Surrogate-model predictions for known or invented materials:

ML-r²SCAN with HSE06's shift run on As₁₀S₈₁Te₉ glass (remark: a learned potential made the glass; this method failed a lab check) finished: predicted Tauc gap = 1.73 eV
ML-r²SCAN+rVV10 run on C₁₅H₈BrCl₂FO (No. 7) finished: mean electron effective mass = 5.6 m_e
ML-r2SCAN run on Li2S (Fm-3m), (110) surface, from the bulk band edges finished: ionization energy = 5.60 eV
ML-r²SCAN+rVV10 run on Zr₂Au₃ (No. 83) finished: shear modulus = 51 GPa
ML-r2SCAN run on (101̄0)-oriented Be₂AlPS₂ surface (No. 186) finished: ionization energy = 6.03 eV
ML-r²SCAN+rVV10 run on W₃Se₅ (No. 11) finished: predicted band gap = 0.00 eV
ML-r2SCAN run on (1 2 2̄)-oriented C₇H₄CdN₄O₃ surface (No. 14) finished: ionization energy = 6.48 eV
ML-r2SCAN run on ordered NbW₁.₅Mo₀.₅ (No. 65) finished: plasma frequency = 7.14 eV
ML-r2SCAN run on PdTiO₄ (No. 65) finished: mean electron effective mass = 0.56 m_e
ML-r2SCAN run on Si₇S₄ (No. 121) finished: formation energy = -0.24 eV/atom
ML-r²SCAN+rVV10 with HSE06 band edges run on tetragonal PbTiO₃(210) covered by tetragonal Zr₂Si(001) (remark: this method failed a lab check) finished: electron barrier = 0.30 eV
ML-r2SCAN run on amorphous Ti63Si37 oxynitride with 29% N (remark: a learned potential made the glass) finished: static dielectric constant = 17.8
ML-r²SCAN+rVV10 run on Ge₁₂Si₂₁Te₆₇ glass (remark: a learned potential made the glass) finished: density = 4.72 g/cm³
ML-r²SCAN+rVV10 with HSE06 band edges run on orthorhombic LaAsTe(001)/hexagonal PrBr₃(101̄0) stack (remark: 4f levels left out) finished: valence offset (film less substrate) = 3.25 eV
ML-r²SCAN with HSE06's shift run on S₆₉Sb₃₁ glass (remark: a learned potential made the glass; this method failed a lab check) finished: predicted Tauc gap = 1.77 eV
ML-r²SCAN+rVV10 run on (112̄0)-oriented Sr₃NdZr₂Ir₃ surface (No. 187) finished: work function = 2.65 eV
ML-r2SCAN run on Ba₅₂H₄₈ glass (1.951 g/cc) (remark: a learned potential made the glass) finished: static dielectric constant = 13.5
ML-r²SCAN+rVV10, without spin-orbit coupling, over all directions run on LaAl₂InSe₄ (No. 29) finished: mean electron effective mass = 0.74 m_e
ML-r2SCAN run on IrSn on amorphous Al2O3 (remark: a learned potential made the glass; this method failed a lab check) finished: effective work function = 4.38 eV
ML-r²SCAN+U run on Al₈Cr₃O₁₅ (No. 10) finished: mean linear thermal expansion at 300 K = 5.6 ppm/K
ML-RPBE run on (1 3 1)-oriented LaCoB₃ surface (No. 63) finished: adsorption energy of OH by RPBE = -1.42 eV
ML-r²SCAN with HSE06 band edges run on fluorite CaF₂, O dopant on a F site, in the growth that favours it most (remark: further charges may be stable) finished: formation energy with Fermi level in mid gap = 1.09 eV
ML-HSE06 + spin-orbit coupling run on AlAsP (P fraction 0.8125)/In₀.₄₃₇₅Al₀.₁₈₇₅Ga₀.₃₇₅As on a (110) GaSb substrate (remark: this method failed a lab check) finished: electron barrier from the first layer into the second = -0.30 eV
ML-r2SCAN run on CaZnBr₄ (No. 52) finished: shear modulus = 8.1 GPa